# ML estimates for known or invented materials

Q: What does ML-r2SCAN+rVV10 with HSE06 band edges give for interstitial beryllium (Be$_{i}$) in tetragonal BeS$_5$Zn$_4$ (I-4) (at the chemical potential limit most favorable to the defect) (remark: further charges may be stable)?
A: The ΔH$_f$ (E$_F$ = E$_{VBM}$ + E$_g$/2) is 2.51 eV.

Task: estimate the ML-r2SCAN+rVV10 with HSE06 band edges result for a phosphorus vacancy defect (v$_{P}$) in orthorhombic As$_3$Ga$_4$P (Pmm2) (at the chemical potential limit most favorable to the defect) (remark: further charges may be stable).
Answer: ΔH$_f$ (E$_F$ = E$_{VBM}$ + E$_g$/2) 2.55 eV

Q: What does ML-r2SCAN with HSE06 band edges give for phosphorus at the silicon position (P$_{Si}$) in wurtz-stannite CdCu$_2$S$_4$Si (at the chemical potential limit most favorable to the defect) (remark: further charges may be stable)?
A: The ΔH$_f$ (E$_F$ = E$_{VBM}$ + E$_g$/2) is 1.25 eV.

Q: What does an ML model of the study of a defect (r2SCAN+rVV10, against HSE06's band edges, with one trapped carrier's self-interaction removed) give for sulfur at the germanium position (S$_{Ge}$) in orthorhombic germanium diselenide (GeSe$_2$) (Fdd2) (remark: further charges may be stable)?
A: The defect formation energy at mid-gap under the most favorable growth conditions is 1.60 eV.